Estimated by a model fitted to DFT

monoclinic HfO₂, Lu(Hf)-B(Hf) pair
functional: ML-estimated DFT-HSE06
remark: shallow levels aren't counted
transition level above valence band (+1/0): 0.56 eV